Estimates for ideal, clean interfaces

[ML-predicted r2SCAN+rVV10] ZrIr3(100) (Pm-3m)/ZnIn2Se4(100) (I-4) interface (remark: this method failed a lab check: work of separation): work of separation = 2.7 J/m²
[ML-predicted r2SCAN+rVV10] TaC(100) (Fm-3m)/MgGeP2(001) (I-42d) interface (remark: this method failed a lab check: work of separation): work of separation = 1.3 J/m²
[ML-predicted r2SCAN+rVV10] Pb(111) on TaN-ended Ta2N(10−11) (ε-Fe2N structure) (remark: this method has passed no lab check, and failed one on pairs that react): work of separation = 1.6 J/m²
[ML-predicted r2SCAN+rVV10] Os(0001) (P63/mmc)/KYS2(10-14) (R-3m) interface (remark: this method failed a lab check: work of separation): work of separation = 1.3 J/m²